Crystal & Theory & Remark & Work of separation W$_{sep}$ [J m⁻²] \\
\hline
P63/mmc BaAgSb(10-10) on P312 SrGeTeO6(11-20), fit 2 & ML-r2SCAN+rVV10 & this method failed a lab check & 1.3 \\